Properties predicted by machine learning (not first-principles results):

ML-r2SCAN+U gives Mn2SnV3(SbO4)6 (P-1) a stiffness matrix element C66 of 72.7 GPa.

ML-r2SCAN+U shifted to the HSE06 gap gives La3Sc2AlO9 (P-3c1) a refractive index at a wavelength of 589 nm of 2.10.